Formula  Space group  System  Functional  Remark  Result
triclinic Au$_3$O$_6$Sc  P$\bar{1}$  magnesium-for-scandium substitution  ML-r2SCAN with HSE06 band edges  further charges may be stable  (0/-) level relative to the valence band maximum 0.43 eV
ScRh3 on 3C-SiC(110)  -  -  ML-r2SCAN with HSE06 band edges  this method failed a lab check  Φ$_{Bn}$ 0.61 eV
CdAs4  P41212  (103) surface  ML-r²SCAN  -  VBM depth below vacuum 4.92 eV
Pnma TiSi(001) on Pnma Sr2Sn(001)  -  -  ML-r2SCAN+rVV10 with HSE06 band edges  this method failed a lab check  Φ$_{Bn}$ 0.38 eV